Surrogate-model predictions

compound & method & remark & ideal work of separation [J/m^2] \\
\hline
W(110)/α-cristobalite-type SiO$_{2}$(001) & ML-r2SCAN+rVV10 & this method failed a lab check: a work of adhesion's change between two substrates & 2.24 \\
1T-PdTe$_{2}$(0001) on top of tetragonal Nb$_{5}$Si$_{3}$(110) & ML-r2SCAN+rVV10 & - & 2.7 \\
hexagonal NiSb(10-11) on top of tetragonal BaO$_{2}$(001) & ML-r2SCAN+rVV10 & this method failed a lab check: work of separation & 1.25 \\
hexagonal Ru(0001) on top of cubic SrTl(110) & ML-r2SCAN+rVV10 & - & 2.55 \\
CsCl-type TmTl(110) on top of tetragonal CuAl$_{2}$(110) & ML-r2SCAN+rVV10 & - & 2.05 \\
R-3m HgIn(10-14) on P-3m1 SrZn2P2(0001) & ML-r2SCAN+rVV10 & this method failed a lab check: work of separation & 0.87 \\
hexagonal Hf(0001) on top of rock-salt KF(100) & ML-r2SCAN+rVV10 & this method failed a lab check: work of separation & 0.72 \\
bcc Li(110) on top of monoclinic Ti$_{8}$Se$_{3}$(20-1) & ML-r2SCAN+rVV10 & - & 1.82 \\